A pair of Hf_Ti and Ti_Hf antisite defects in ordered Hf$_{0.875}$Ti$_{0.125}$S$_{2}$ [P1] (charge: 0) was studied in ML-r2SCAN, where its energy cost of swapping two nearby atoms equals -0.1 eV.

Within ML-r2SCAN, Co and Ru on each other's sites in Sr6Ca4Co5H20Ru15 [I222] (charge: 0) is found to have an energy cost of swapping two nearby atoms of -0.1 eV.

Within ML-r2SCAN, a pair of Sn_Ni and Ni_Sn antisite defects in NiSn$_{3}$S$_{6}$ [P6$_{3}$22] (charge: 0) is found to have an energy cost of swapping two nearby atoms of 1.0 eV.

Within ML-r2SCAN, Cu and Ca on each other's sites in Cu2CaS3 [Imm2] (charge: 0) is found to have an energy cost of swapping two nearby atoms of 1.0 eV.

Within ML-r2SCAN, Ba and Sn on each other's sites in Ba3Nb2Sn3As4O24 [Pnma] (charge: 0) is found to have an energy cost of swapping two nearby atoms of 4.7 eV.

Al and Hf on each other's sites in Hf2Ni2AlAs [I-42d] (charge: 0) was studied in ML-r2SCAN+rVV10, where its energy cost of swapping two nearby atoms equals 2.8 eV.

Within ML-r2SCAN, a pair of La_Al and Al_La antisite defects in LaGa$_{2}$AlS$_{6}$ [C2/c] (charge: 0) is found to have an energy cost of swapping two nearby atoms of 2.1 eV.

A pair of Se_Sc and Sc_Se antisite defects in Sc$_{2}$Se$_{2}$S [Immm] (charge: 0) was studied in ML-r2SCAN+rVV10, where its energy cost of swapping two nearby atoms equals 6.5 eV.

A pair of W_Mg and Mg_W antisite defects in MgWN$_{2}$ [P6$_{3}$mc] (charge: 0) was studied in ML-r2SCAN, where its energy cost of swapping two nearby atoms equals 6.1 eV.

A pair of B_Ni and Ni_B antisite defects in Si$_{3}$Ni$_{15}$B$_{9}$Pt$_{5}$ [P-1] (charge: 0) was studied in ML-r2SCAN, where its energy cost of swapping two nearby atoms equals 1.9 eV.

Within ML-r2SCAN, a pair of Ni_Pd and Pd_Ni antisite defects in Sr$_{6}$Ni$_{2}$Pd [Immm] (charge: 0) is found to have an energy cost of swapping two nearby atoms of 0.2 eV.

Ga and Sc on each other's sites in Ba3RaSc2Ga2O10 [Cmm2] (charge: 0) was studied in ML-r2SCAN, where its energy cost of swapping two nearby atoms equals 0.9 eV.

Within ML-r2SCAN, a pair of Ti_Pt and Pt_Ti antisite defects in TiPt$_{3}$ [P4/mmm] (charge: 0) is found to have an energy cost of swapping two nearby atoms of 1.9 eV.

A pair of Hf_Ta and Ta_Hf antisite defects in HfTa$_{2}$O$_{8}$ [P-31c] (charge: 0) was studied in ML-r2SCAN+rVV10, where its energy cost of swapping two nearby atoms equals 0.3 eV.

A pair of Zr_La and La_Zr antisite defects in BaLa$_{7}$Zr$_{6}$N$_{14}$ [R-3] (charge: 0) was studied in ML-r2SCAN, where its energy cost of swapping two nearby atoms equals 0.0 eV.

A pair of Pt_Rh and Rh_Pt antisite defects in YRhPt [Imma] (charge: 0) was studied in ML-r2SCAN, where its energy cost of swapping two nearby atoms equals 0.6 eV.